Neural-network predictions for known or invented materials.

[an ML model of a dielectric-dependent hybrid+SOC] PbTiO3/La0.5Bi0.5In0.5Lu0.5O3, (001) orientation, at the in-plane lattice constant of BiScO3 (remark: this method failed a lab check): valence band offset of PbTiO3 with respect to La0.5Bi0.5In0.5Lu0.5O3 = 0.25 eV